Output of a DFT surrogate (not first-principles results)

KBaHf6N9 [P312]; ML-r²SCAN; hole mass: 1.09 mₑ
orthorhombic Sr3Sn2O7 (100) grown on monoclinic InGa3N4 (010) [wurtzite (11-20)]; ML-r2SCAN+rVV10 with HSE06 band edges; VBO (Sr3Sn2O7 relative to InGa3N4): -2.18 eV
NaSbO3/Ca0.5Pb0.5Sn0.5Ti0.5O3 heterojunction, (001) orientation, at the in-plane lattice constant of LSAT; an ML model of a dielectric-dependent hybrid + spin-orbit coupling (remark: this method failed a lab check); CBO (Ca0.5Pb0.5Sn0.5Ti0.5O3 relative to NaSbO3): 1.81 eV
ZrB12 on AlSb(110); ML-r²SCAN; γ_int: 1.27 J/m2